# Learned estimates of DFT results for possibly hypothetical materials (not simulated directly)

## Pd4GaO (space group Pmm2)
ML-DFT-r2SCAN results
imaginary dielectric function ε_2 (interband only) at 0.5 eV: 48

## non-crystalline La₀.₁₆Ge₀.₄₅S₀.₃₉
ML-r2SCAN+rVV10 results
remark: a learned potential made the glass
mean coordination: 4

## PdAuSn (space group P-62m)
ML-DFT-r2SCAN results
longitudinal elastic wave velocity (v_l): 3.5 km/s

## O₈Th₃Ti (space group I-42m)
ML-r2SCAN shifted to the HSE06 gap results
optical anisotropy Δn in the long-wavelength limit: 0.04

## IrO₆Pb₃Sr (space group R-3c)
ML-r2SCAN shifted to the HSE06 gap results
direct optical absorption coefficient α at λ = 589 nm: 11 per μm

## Au₄Ta₅Zn (space group P4/mmm)
ML-DFT-r2SCAN results
reflectance at a wavelength of 450 nm: 47 %

## CoVO3 (space group Cmcm), at 300 K
ML-r2SCAN+U results
Λ_median of heat-carrying phonons: 33 nm

## V3InN2 (space group P63/mmc)
ML-DFT-r2SCAN results
vibrational Helmholtz free energy at 1000 K: -236 meV atom⁻¹

## Bi₂Hf₇SbV (space group C2/m)
ML-DFT-r2SCAN results
largest sphere-integrated spin magnetisation: 1.3 Bohr magnetons

## KCaH3 (space group Pnma)
ML-DFT-HSE06 results
predicted band gap with SOC: 4.7 eV

## Br₈H₅Mo₂O₂Re₃ (space group P-1)
ML-r2SCAN+rVV10 results
calculated density: 5.7 g/cm^3

## Al₂CdS₂Se₂ (space group R-3m), 300 K
ML-r2SCAN+rVV10 results
percent of heat-carrying phonon scattering due to four-phonon processes: 10

## Al₂CPdTa₃ (space group Fd-3m)
ML-DFT-r2SCAN results
Debye-averaged speed of sound: 3.9 km/s

## B₃Ru₄ (space group C2/c)
ML-DFT-r2SCAN results
C12: 212 GPa

## I₂Nb(001) (space group Pbcn)
ML-DFT-r2SCAN results
mean in-plane tensile surface stress: 0.0 N/m

## Cs₆I₆O₁₂PaRu₂ (space group C2/m)
ML-r2SCAN+rVV10 shifted to the HSE06 gap results
photovoltaic efficiency limit of a 0.5 μm film from direct optical transitions: 17 %